ML estimates for real and hypothetical materials (not calculations):

SrxPb1−xTiO3 (x = 0.5)/LaAlxSc1−xO3 (x = 0.5) heterojunction, pseudomorphic on LaInO3(001) / an ML model of a dielectric-dependent hybrid+SOC (remark: this method failed a lab check) / valence band lineup (Sr0.5Pb0.5TiO3 measured from LaAl0.5Sc0.5O3): 0.88 eV
BaxPb1−xHfO3 (x = 0.5)/YScO3 heterojunction, pseudomorphic on LaSc0.5In0.5O3(001) / an ML model of a dielectric-dependent hybrid+SOC (remark: this method failed a lab check) / valence band lineup (Ba0.5Pb0.5HfO3 measured from YScO3): 0.29 eV
β-Al1.25Ga0.75O3/β-Al0.75Ga1.25O3 on β-In0.5Ga1.5O3(010) / an ML model of a dielectric-dependent hybrid+SOC (remark: this method failed a lab check) / valence band lineup (β-Al1.25Ga0.75O3 measured from β-Al0.75Ga1.25O3): -0.09 eV
SrZrO3/NaSbO3 on SmGaO3(001) / an ML model of a dielectric-dependent hybrid+SOC (remark: this method failed a lab check) / valence band lineup (SrZrO3 measured from NaSbO3): 0.56 eV
BaxPb1−xZrO3 (x = 0.5)/BiInxY1−xO3 (x = 0.5) heterojunction, pseudomorphic on NdScO3(001) / an ML model of a dielectric-dependent hybrid+SOC (remark: this method failed a lab check) / valence band lineup (Ba0.5Pb0.5ZrO3 measured from BiIn0.5Y0.5O3): -0.29 eV
LaScO3/SrxPb1−xTiO3 (x = 0.5) heterojunction, pseudomorphic on SrZrO3(001) / an ML model of a dielectric-dependent hybrid+SOC (remark: this method failed a lab check) / valence band lineup (LaScO3 measured from Sr0.5Pb0.5TiO3): -0.89 eV
La0.5Bi0.5Sc0.25Lu0.75O3/Ca0.5Pb0.5HfO3 on SrZr0.75Sn0.25O3(001) / an ML model of a dielectric-dependent hybrid+SOC (remark: this method failed a lab check) / valence band lineup (La0.5Bi0.5Sc0.25Lu0.75O3 measured from Ca0.5Pb0.5HfO3): -0.19 eV
β-(AlxGa1−x)2O3 (x = 0.625)/β-(InxGa1−x)2O3 (x = 0.125) heterojunction, pseudomorphic on β-Ga2O3(001) / an ML model of a dielectric-dependent hybrid+SOC (remark: this method failed a lab check) / valence band lineup (β-Al1.25Ga0.75O3 measured from β-In0.25Ga1.75O3): -0.19 eV
BiAlxSc1−xO3 (x = 0.75)/PbZrxGe1−xO3 (x = 0.25) heterojunction, pseudomorphic on BiSc0.75In0.25O3(001) / an ML model of a dielectric-dependent hybrid+SOC (remark: this method failed a lab check) / valence band lineup (BiAl0.75Sc0.25O3 measured from PbZr0.25Ge0.75O3): -0.14 eV
K0.5Na0.5Ta0.25Nb0.75O3/LaGa0.25Sc0.75O3 on K0.5Na0.5Ta0.25Nb0.75O3(001) / an ML model of a dielectric-dependent hybrid+SOC (remark: this method failed a lab check) / valence band lineup (K0.5Na0.5Ta0.25Nb0.75O3 measured from LaGa0.25Sc0.75O3): -0.04 eV
PbTiO3/BaxSr1−xTiO3 (x = 0.5) heterojunction, pseudomorphic on KNbO3(001) / an ML model of a dielectric-dependent hybrid+SOC (remark: this method failed a lab check) / valence band lineup (PbTiO3 measured from Ba0.5Sr0.5TiO3): 0.83 eV
KxNa1−xSbO3 (x = 0.5)/K0.5Ag0.5Nb0.75Sb0.25O3 heterojunction, pseudomorphic on La0.5Bi0.5Al0.5Sc0.5O3(001) / an ML model of a dielectric-dependent hybrid+SOC (remark: this method failed a lab check) / valence band lineup (K0.5Na0.5SbO3 measured from K0.5Ag0.5Nb0.75Sb0.25O3): -0.87 eV